According to ML-r²SCAN+rVV10, rubidium cadmium gold sulfide (RbCdAuS$_2$) (#54) (at T = 300 K) has an isotopically pure lattice thermal conductivity of 0.69 W/(m K).
According to ML-r²SCAN+rVV10, BaBe11SbAsP6 (C2/m) (temperature: 300) has a mean lattice thermal conductivity with one isotope of each element at 300 K by the Boltzmann equation in r2SCAN of 7.7 W/(m K).
At the ML-r²SCAN+rVV10 level, NaBa2InS4 (P21/m) (at 300 K) shows an isotopically pure lattice thermal conductivity of 0.94 W/(m K).
At the ML-r²SCAN+rVV10 level, cesium barium antimonide (CsBaSb) (#189) shows a mean lattice thermal conductivity with one isotope of each element at 300 K by the Boltzmann equation in r2SCAN of 0.68 W/(m K).
At the ML-r2SCAN meta-GGA level, Ca4Zr4O11 (Pm) (at 300 K) shows an isotopically pure lattice thermal conductivity of 3.03 W/(m K).
At the ML-r²SCAN+rVV10 level, Cd2AsI (I-42d) (temperature: 300) shows a mean lattice thermal conductivity with one isotope of each element at 300 K by the Boltzmann equation in r2SCAN of 0.58 W/(m K).
According to ML-r2SCAN meta-GGA, Re$_2$CrBeLi$_2$B$_6$P$_{12}$ (#8) (temperature: 300) has a mean lattice thermal conductivity with one isotope of each element at 300 K by the Boltzmann equation in r2SCAN of 16.6 W/(m K).
According to ML-r²SCAN+U, V$_2$Ti$_3$N$_4$O$_{19}$ (#63) (at T = 300 K) has an isotopically pure lattice thermal conductivity of 2.27 W/(m K).